formula & space group & theory & ε″(633 nm) \\
\hline
GaLaLi$_{2}$Zn & Imm2, No. 44 & ML-r2SCAN & 16.4 \\
Rh$_{3}$YZr$_{2}$ & P4/mmm, No. 123 & ML-r2SCAN & 12.5 \\